1. melt-quenched amorphous SiAlOxNy (Si:Al = 81:19, O:N = 69:31): ML-r²SCAN with HSE06's shift (remark: a learned potential made the glass; this method failed a lab check) predicted optical band gap Eg from the Tauc plot 5.6 eV
2. Y2GeO5 (C2/c): ML-G0W0 with spin-orbit coupling predicted electronic band gap 6.7 eV
3. GaO2H(100) grown on ZnSiAs2(110): ML-r²SCAN+rVV10 with HSE06 band edges valence band discontinuity ΔEv (positive if higher in the film) -4.0 eV
4. ScTaNbO2N3 (Cmc2_1): ML-DFT-HSE06 predicted electronic band gap 2.8 eV